A fitted model's guesses for materials that may not exist (not first-principles results):

## Ti3CrIr2 in I4mm
ML-r2SCAN results
650 nm reflectance: 60 %